# Surrogate-model predictions for real and hypothetical materials

compound & symmetry & case & method & remark & result \\
\hline
Mg2HfO4 & Pnma & (100) surface & ML-r²SCAN+rVV10 & - & IP 5.87 eV \\
AgPbSbTe$_3$ & No. 156 & (01-13) facet & ML-r²SCAN & - & surface energy γ 0.26 J m-2 \\
amorphous S-Sb-In-Se (16 at.% Sb, 15 at.% In and 11 at.% Se, balance S) & - & - & ML-HSE & a learned potential made the glass & estimated bandgap energy with band tails omitted 1.97 eV \\
ScRh/silicon(001) Schottky junction & - & - & ML-r²SCAN & - & interfacial energy σ 0.40 J m-2 \\
nickel(111)/rock salt-structured titanium carbide (110) stack & - & - & ML-r²SCAN+rVV10 & this method failed a lab check & W$_{sep}$ 4.81 J m-2 \\
gallium nitride covered by Mg$_{0.6}$Lu$_{0.4}$O$_{1.03}$N$_{0.11}$ & - & - & ML-r²SCAN with hybrid band edges & a learned potential made the glass; this method failed a lab check & conduction band offset (Mg$_{0.6}$Lu$_{0.4}$O$_{1.03}$N$_{0.11}$ relative to GaN) 0.90 eV \\
BiNbOH6 & Aem2 & - & ML-r²SCANh & - & heat of formation -0.39 eV per atom \\
tantalum(110)/rock salt-structured barium oxide (110) stack & - & - & ML-r²SCAN+rVV10 with HSE06 band edges & - & n-type SBH -0.17 eV \\
amorphous Se-Si-S (17 at.% Si and 14 at.% S, balance Se) & - & - & ML-r²SCAN+D3 & a learned potential made the glass & form. energy -0.18 eV per atom \\
TiPd$_2$Ag & No. 123 & (001) facet & ML-r²SCAN+rVV10 & - & surface energy γ 1.56 J m-2 \\
CsRbPbS$_3$ & No. 2 & - & ML-HSEsol & - & electronic part of the relative permittivity (ε$_{el}$) 3.84 \\
amorphous calcium germanium aluminum oxide (Ge/(Ca+Ge+Al) = 0.24, Al/(Ca+Ge+Al) = 0.09) & - & - & ML-r²SCAN+rVV10 & a learned potential made the glass & density ρ 3.45 g/cm3 \\
amorphous Ge26Sb18Se39Te17 & - & - & an ML model of a learned potential & - & density ρ 5.03 g/cm3 \\
CaSc$_2$S$_4$ & No. 63 & - & ML-r²SCAN & - & κ$_L$ (avg., isotopically pure, 300 K, r2SCAN-BTE) 3.8 W/mK \\
HfF$_4$ in bilayer form & - & - & ML-r²SCAN+rVV10 & this method failed a lab check & work of separation W$_{sep}$ 0.476 J m-2 \\
ScGeH & P-6m2 & - & ML-HSE & - & estimated E$_g$ 0.00 eV \\
potassium strontium orthophosphate (KSrPO$_4$) & No. 62 & - & ML-r²SCAN & - & bulk elastic modulus 67 GPa \\
4H-SiC covered by In$_{0.9}$Pr$_{0.1}$O$_{1.05}$ & - & - & ML-r²SCAN with hybrid band edges & a learned potential made the glass; this method failed a lab check; 4f levels left out & conduction band offset (In$_{0.9}$Pr$_{0.1}$O$_{1.05}$ relative to 4H-SiC) -1.85 eV \\
ErYS2 & P4/mmm & - & ML-r²SCAN & - & bulk elastic modulus 103 GPa \\
a-SiO$_2$/(Ti,Mg)O$_x$/a-HfO$_2$ (Ti:Mg = 75:25 in the interlayer) & - & - & ML-r²SCAN & a learned potential made the glass; this method failed a lab check; the HfO2 is largely crystalline & V$_{th}$ shift -0.132 V \\
ThGaGeW & No. 6 & (201) facet & ML-r²SCAN+rVV10 & - & work function φ 3.92 eV \\
Y in Ag at 400 K & - & - & ML-r²SCAN & - & ΔG$_{seg}$ at grain boundaries -0.48 eV \\
Rb$_2$CdSnSe$_4$ & No. 121 & - & ML-HSEsol & - & static dielectric constant κ 8.4 \\
Ti2Te3As2Se8 & C2/m & (20-1) surface, from the bulk band edges & ML-r²SCAN+rVV10 & - & IP 5.09 eV \\
3C-SiC covered by Ta$_{0.9}$Al$_{0.1}$O$_{1.75}$N$_{0.44}$ & - & - & ML-r²SCAN with hybrid band edges & a learned potential made the glass; this method failed a lab check & conduction band offset (Ta$_{0.9}$Al$_{0.1}$O$_{1.75}$N$_{0.44}$ relative to 3C-SiC) 0.96 eV \\
K10Zn4Cd6Hg5Te20 & P-3m1 & - & ML-HSE & - & electronic part of the relative permittivity (ε$_{el}$) 6.38 \\
amorphous Si52Ti26P22 oxide & - & - & ML-r²SCAN+rVV10 & a learned potential made the glass & elastic modulus 62 GPa \\
InPb2 & Fm-3m & (111) surface & ML-r²SCAN & - & surface energy γ 0.31 J m-2 \\
yttrium orthotantalate (YTaO$_4$) & No. 13 & Cl dopant on an O site (Cl$_{O}$) & ML-r²SCAN with HSE06 band edges & further charges may be stable & trap level E$_t$ − E$_v$ (0/+) 4.64 eV \\
NaY$_4$GaS$_4$ & No. 87 & - & ML-r²SCAN+rVV10 & - & intraband plasma frequency 2.01 eV \\
Rh$_3$AlO$_6$ & No. 148 & N dopant on an O site (N$_{O}$) & ML-HSE & further charges may be stable & trap level E$_t$ − E$_v$ (−/0) 1.34 eV \\
Bi$_2$SiTeO$_8$ & No. 2 & (1-10) facet & ML-r²SCAN+rVV10 & - & IP 6.45 eV \\